At the ML-r²SCAN level, Ag2GeTeSe2 (space group Cmc21) shows a predicted minimum direct energy gap of 0.51 eV.
At the ML-r²SCAN level, Na5Gd4Si4O16F (space group I-4) shows an energy-harvesting figure of merit FOM_max of 0.83 GPa.